# Output of a DFT surrogate for possibly hypothetical materials (not simulated directly)

With ML-HSE06 with spin–orbit coupling, we obtain for In0.1875Ga0.8125As0.0625Sb0.9375/Al0.9375Ga0.0625Sb on In0.625Al0.375Sb(001) (remark: this method failed a lab check) a band offset CBM(Al0.9375Ga0.0625Sb) − CBM(In0.1875Ga0.8125As0.0625Sb0.9375) of 0.77 eV.